Pu2ZrF8 (space group I4/mmm) | ML-r2SCAN+U | spin polarization of the current 100 %